monoclinic strontium cobalt tungsten oxide Sr₃Co₂WO₉ in No. 4 by ML-r2SCAN+U and HSE06 -> ε_∞ 5.14
monoclinic silver arsenide Ag₂As₃ in No. 12 by ML-r2SCANh -> ε_∞ 13.4
monoclinic sodium zinc oxide Na₂Zn₂O₃ in No. 14 by ML-DFT-r2SCAN -> optical dielectric constant calculated with r2SCAN 3.58
Na3Yb2HoPb6O18 in C2/m by ML-DFT-r2SCAN -> ε_∞ 4.50
orthorhombic nickel cadmium zinc oxide NiCd₂ZnO₄ in No. 74 by ML-DFT-r2SCAN -> ε_∞ 5.76
monoclinic Hg₄Ag₅P₈Cl₅ in No. 12 by ML-DFT-HSE06 -> ε_∞ 7.15
rhombohedral CdB₂O₄ in No. 167 by ML-DFT-r2SCAN -> ε_∞ 3.02
LiMgAlCuO4 in Pccm by ML-DFT-r2SCAN -> optical dielectric constant calculated with r2SCAN 4.19
HfTi2O6 in Fmm2 by ML-r2SCAN+U and HSE06 -> ε_∞ 5.07
orthorhombic C₇H₁₈N₂ in No. 36 by ML-DFT-r2SCAN -> optical dielectric constant calculated with r2SCAN 2.34
monoclinic OsNi₃MgLi₃O₈ in No. 3 by ML-r2SCAN+U+rVV10 and HSE06 -> ε_∞ 4.61
orthorhombic potassium silver fluoride K₂AgF₃ in No. 71 by ML-DFT-HSE06 -> ε_∞ 2.19
orthorhombic CaSb₂O₆ in No. 60 by ML-DFT-r2SCAN -> optical dielectric constant calculated with r2SCAN 3.50
Ca5CuSn6Se12F12 in P-1 by ML-DFT-HSE06 -> ε_∞ 4.85
rhombohedral Mg₃N₆Te₂ in No. 148 by ML-DFT-HSE06 -> ε_∞ 5.55
BaZr7Mn8B14O44 in R-3 by ML-DFT-HSE06 -> ε_∞ 3.39
trigonal lithium zirconium tungsten nitride Li₁₇Zr₁₂W₂N₂₅ in No. 164 by ML-DFT-HSE06 -> ε_∞ 7.16
trigonal magnesium zinc tin oxide Mg₇Zn₄SnO₁₂ in No. 156 by ML-DFT-r2SCAN -> optical dielectric constant calculated with r2SCAN 4.31
Gd5Sc11O24 in P1 by ML-DFT-HSE06 -> ε_∞ 3.93
orthorhombic FeGd₂SbO₇ in No. 74 by ML-DFT-HSE06 -> ε_∞ 4.34
AsTeBr in R3m by ML-HSE06+D3 -> ε_∞ 12.2
tetragonal TaCu₂GdSr₂O₈ in No. 123 by ML-DFT-HSE06 -> ε_∞ 4.64
CaB2O4 in P63 by ML-DFT-HSE06 -> ε_∞ 2.87
cubic francium nickel hydride Fr₂NiH₆ in No. 225 by ML-DFT-r2SCAN -> ε_∞ 2.86
monoclinic potassium strontium protactinium telluride K₂SrPaTe₄ in No. 10 by ML-r2SCAN and r2SCAN+rVV10 -> ε_∞ 5.34
tetragonal Hg₂AgBS₄ in No. 121 by ML-DFT-r2SCAN -> optical dielectric constant calculated with r2SCAN 8.4
orthorhombic terbium gallium oxide TbGaO₃ in No. 62 by ML-DFT-r2SCAN -> optical dielectric constant calculated with r2SCAN 4.22
tetragonal Zn₅SeTe₄ in No. 119 by ML-r2SCANh -> ε_∞ 7.10
triclinic WNb₄Ti₂Al₄Li₄O₂₅ in No. 1 by ML-DFT-r2SCAN -> optical dielectric constant calculated with r2SCAN 4.57
monoclinic sodium lithium chloride Na₄LiCl₅ in No. 12 by ML-DFT-r2SCAN -> optical dielectric constant calculated with r2SCAN 2.46
rhombohedral ZnSiO₃ in No. 148 by ML-HSE06, on the structure from r2SCANh -> HSE06 electronic dielectric constant 3.37
hexagonal NaCs₃Ge₄I₁₂ in No. 194 by ML-r2SCAN and r2SCAN+rVV10 -> ε_∞ 5.59